ML estimates (not first-principles results):

## Ba9Sb6P2Pd2S23 in P21
ML-r²SCAN+rVV10 results
m_h*: 6.0 m_0